Surrogate-model predictions for known or invented materials.

Calculations on the (100) surface of Zr3TcAs8 [C2/m] with ML-r²SCAN yield a ΔE_H* (r2SCAN) of -0.14 eV.
With ML-r²SCAN+D4, we obtain for Zn3MoO6 [P63/mcm, no. 193] a shear modulus of 42.7 GPa.
With ML-r²SCAN, we obtain for Al23.3Y17.6O54.3N4.7 glass (remark: a learned potential made the glass) a static relative permittivity εr of 13.2.
Calculations on amorphous Ta49Zr29K18Pb4 oxide with ML-r²SCAN with HSE06's shift (remark: a learned potential made the glass; this method failed a lab check) yield a predicted optical band gap (Tauc) of 4.72 eV.
With ML-r²SCAN, we obtain for amorphous Pb5Se46Te49 (remark: a learned potential made the glass) a static relative permittivity εr of 27.4.
With ML-r²SCAN, we obtain for Ca2Mg2SiSn [P4mm, no. 99] a Drude plasma frequency of 1.01 eV.
With ML-r²SCAN, we obtain for Ti3AlCN [P-3m1, no. 164] a predicted bandgap of 0.00 eV.
Calculations on the TaO2 (100)/SrZrN2 (10-14) interface with ML-r²SCAN+rVV10 (remark: this method failed a lab check) yield a work of separation of 1.05 J/m².
Calculations on As(P) in Zn2Ge2AsP3 [C2, no. 5] (under the most favorable growth conditions for the defect) with ML-r²SCAN with HSE06 band edges (remark: further charges may be stable) yield a defect formation energy with EF halfway between the VBM and CBM of -0.01 eV.
With ML-HSE, we obtain for Rb2MnU3O11 [I-4, no. 82] a predicted bandgap of 2.77 eV.
With ML-HSE, we obtain for NiGaCrO4 [P4122, no. 91] an optical permittivity ε_opt of 4.24.
With ML-r²SCAN with HSE06 band edges, we obtain for N(O) in BiCuW2O8 [P-1, no. 2] (remark: further charges may be stable) a transition level ε(0/−) measured from the VBM of 0.56 eV.